These notes report only estimates from a machine-learned model of what the named methods would give, not calculations or measurements. Some random noise has been added.

In ML-predicted r2SCAN, the interfacial segregation energy (energy at the preferred interface site, taking the semiconductor interior as zero) associated with an interstitial Pt atom at the interface that Si(110) forms with ScGe (remark: an idealized interface) is -2.02 eV.
In the ML-predicted r2SCAN description of the Fe_i defect at the interface between PtSi (MnP type) and SiGe(110) (remark: an idealized interface), the minimum segregation energy (interface minus semiconductor interior, at the most favourable site) is -1.5 eV.
Next is the Zr5Ge3 (Mn5Si3 type)/Ge(111) heterointerface hosting a substitutional Al atom (remark: an idealized interface), where ML-predicted r2SCAN puts the segregation energy (best interface site versus semiconductor bulk, negative values favour pile-up) at 0.0 eV.
In the ML-predicted r2SCAN description of the TiNi2Ga/Si(001) interface with one Mo atom in an interstitial position (remark: an idealized interface), the segregation energy (final minus initial energy as the dopant leaves the semiconductor interior for the best interface site) is -2.3 eV.
Applied to the Mo/Si(111) interface with one N atom in an interstitial position (remark: an idealized interface), ML-predicted r2SCAN gives the best-site segregation energy (interface minus semiconductor interior) as about -1.3 eV.
Next is an interstitial Cr atom located at the Si(111)/YS boundary (remark: an idealized interface), where ML-predicted r2SCAN puts the segregation energy per atom (most stable interface position minus a position inside the semiconductor) at about -0.60 eV.
With ML-predicted r2SCAN, the segregation energy (dopant energy at the best interface site minus that inside the semiconductor) for substitutional Ga on the Ge site at the buried interface of Sn-covered Ge(001) (remark: an idealized interface) is -0.4 eV.
Next is interstitial N in the interfacial region of amorphous ErLaO3/Si(001) (remark: an idealized interface; a learned potential made the glass), where ML-predicted r2SCAN puts the best-site segregation energy (interface minus semiconductor interior) at about -2.20 eV.
ML-predicted r2SCAN predicts the segregation energy per atom (most stable interface position minus a position inside the semiconductor) for a substitutional S atom at the interface that SiGe(110) forms with HfN (remark: an idealized interface) to be -2.66 eV.
ML-predicted r2SCAN bulk-to-interface segregation energy for Ta on Si(110) with a single Li interstitial at the interface (remark: an idealized interface): -0.7 eV.
In ML-predicted r2SCAN, the dopant segregation energy associated with the ZrSi (FeB type)/Si(110) interface with the Sc_i defect (remark: an idealized interface) is about -1.3 eV.
Method: ML-predicted r2SCAN; property: segregation energy (energy change on moving the dopant from inside the semiconductor to its most stable interface site); structure: Mg at a site normally held by Si at the junction of Cu and Si(111) (remark: an idealized interface); value: about -3.1 eV.
For Pb on Ge(001) with one Na atom in an interstitial position at the interface (remark: an idealized interface), the segregation energy at the ML-predicted r2SCAN level of theory is -1.7 eV.
For the segregation energy (negative when the best interface site is more stable than a site inside the semiconductor) of a single B atom replacing Si placed at the Ga (α-gallium)-on-Si(001) interface (remark: an idealized interface), ML-predicted r2SCAN yields -0.67 eV.
As for interstitial Pd located at the Si(110)/Pt2Si (ThH2 type) boundary (remark: an idealized interface), the segregation energy with ML-predicted r2SCAN comes out at -0.9 eV.
The predicted segregation energy (minimum dopant energy over interface sites minus its energy within the semiconductor) for a single vanadium interstitial at the buried interface of Nb3Sn-covered Si(001) (remark: an idealized interface), using ML-predicted r2SCAN, is -3.3 eV.
The entry for a single Cu interstitial at an interface site in the HfGe/Si(110) stack (remark: an idealized interface) records the ML-predicted r2SCAN segregation energy (final minus initial energy as the dopant leaves the semiconductor interior for the best interface site) as -1.7 eV.
